Output of a DFT surrogate for known or invented materials (not calculations).

amorphous Mo85Al15 oxynitride with 50% N
functional: ML-r²SCAN
remark: a learned potential made the glass
static dielectric constant: 20.7

amorphous Zr71Y15Ba11Bi3 oxide
functional: ML-r²SCAN
remark: a learned potential made the glass
static dielectric constant: 21.4

glassy In-Ge-Te-Se (33 at.% Ge, 22 at.% Te and 5 at.% Se, balance In)
functional: ML-r²SCAN
remark: a learned potential made the glass
static dielectric constant: 28.9

glassy IGTO (Ga:In:Sn = 36:34:30)
functional: ML-r²SCAN
remark: a learned potential made the glass
static dielectric constant: 14.3

glassy Ta-Pb-O (cation ratio Ta:Pb = 85:15)
functional: ML-r²SCAN
remark: a learned potential made the glass
static dielectric constant: 20.0

glassy Si30.9B3.3La2.2O50.9N12.7
functional: ML-r²SCAN
remark: a learned potential made the glass
static dielectric constant: 5.62

glassy Hf-Zr-Nb-Si-O (cation ratio Hf:Zr:Nb:Si = 41:32:14:13)
functional: ML-r²SCAN
remark: a learned potential made the glass
static dielectric constant: 18.2

glassy Si-P-Ca-O (cation ratio Si:P:Ca = 66:26:8)
functional: ML-r²SCAN
remark: a learned potential made the glass
static dielectric constant: 4.57

amorphous Hf90La6Ti4 oxide
functional: ML-r²SCAN
remark: a learned potential made the glass
static dielectric constant: 19.9

glassy (Hf0.82Ti0.12Zr0.06)O2
functional: ML-r²SCAN
remark: a learned potential made the glass
static dielectric constant: 20.4

glassy Si-La-O (cation ratio Si:La = 69:31)
functional: ML-r²SCAN
remark: a learned potential made the glass
static dielectric constant: 9.5

glassy Zr-Li-Al-O (cation ratio Zr:Li:Al = 82:14:4)
functional: ML-r²SCAN
remark: a learned potential made the glass
static dielectric constant: 22.2

glassy Se-Sb-As (35 at.% Sb and 11 at.% As, balance Se)
functional: ML-r²SCAN
remark: a learned potential made the glass
static dielectric constant: 25.1

amorphous W37Zn25Ge24Zr14 oxide
functional: ML-r²SCAN
remark: a learned potential made the glass
static dielectric constant: 10.9

amorphous Sb87P13 oxide
functional: ML-r²SCAN
remark: a learned potential made the glass
static dielectric constant: 15.0

glassy (Al0.67La0.33)2O3
functional: ML-r²SCAN
remark: a learned potential made the glass
static dielectric constant: 14.1

glassy Pb-Al-O (cation ratio Pb:Al = 78:22)
functional: ML-r²SCAN
remark: a learned potential made the glass
static dielectric constant: 17.6

glassy Ti-Nb-Te-Si-O (cation ratio Ti:Nb:Te:Si = 57:27:10:6)
functional: ML-r²SCAN
remark: a learned potential made the glass
static dielectric constant: 24.8

glassy B-Zn-La-O (cation ratio B:Zn:La = 65:18:17)
functional: ML-r²SCAN
remark: a learned potential made the glass
static dielectric constant: 9.3

glassy Nb17.8Si17.1O37.7N27.3
functional: ML-r²SCAN
remark: a learned potential made the glass
static dielectric constant: 15.0

glassy Sn-Al-In-Ga-O (cation ratio Sn:Al:In:Ga = 42:30:18:10)
functional: ML-r²SCAN
remark: a learned potential made the glass
static dielectric constant: 13.0

amorphous Si42Fe26La24Ti8 oxide
functional: ML-r²SCAN
remark: a learned potential made the glass
static dielectric constant: 12.2

amorphous Mo61B28Al11 oxide
functional: ML-r²SCAN
remark: a learned potential made the glass
static dielectric constant: 8.6

glassy Ge-S-Te (27 at.% S and 18 at.% Te, balance Ge)
functional: ML-r²SCAN
remark: a learned potential made the glass
static dielectric constant: 24.3

glassy In-Ti-Sn-O (cation ratio In:Ti:Sn = 76:20:4)
functional: ML-r²SCAN
remark: a learned potential made the glass
static dielectric constant: 18.5

glassy Hf25.6Si10.1Zr6.3O5.8N52.2
functional: ML-r²SCAN
remark: a learned potential made the glass
static dielectric constant: 22.9

glassy P-Si-B-O (cation ratio P:Si:B = 70:17:13)
functional: ML-r²SCAN
remark: a learned potential made the glass
static dielectric constant: 4.67

amorphous Ti80Y12La8 oxynitride with 61% N
functional: ML-r²SCAN
remark: a learned potential made the glass
static dielectric constant: 33.3

amorphous Ti53Al26Si21 oxide
functional: ML-r²SCAN
remark: a learned potential made the glass
static dielectric constant: 14.0

glassy Ca19.4Si19.4Y6.3O29.1N25.8
functional: ML-r²SCAN
remark: a learned potential made the glass
static dielectric constant: 12.9

amorphous Si71Y29 oxynitride with 36% N
functional: ML-r²SCAN
remark: a learned potential made the glass
static dielectric constant: 10.0

glassy Ga-Mg-W-Zn-O (cation ratio Ga:Mg:W:Zn = 32:31:30:7)
functional: ML-r²SCAN
remark: a learned potential made the glass
static dielectric constant: 10.4